Machine-learning estimates, not calculations

ML-predicted HSE06 predicts that a C_F substitution paired with a Sn_Ca substitution in CaF2 (Fm-3m) (remark: shallow levels aren't counted) has a transition level above valence band (0/-1) of 6.9 eV.

ML-predicted HSE06 predicts that a single W atom replacing Al next to the H interstitial in α-Al2O3 (R-3c) (remark: shallow levels aren't counted) has a ε(-1/-2) above the valence band maximum of 7.13 eV.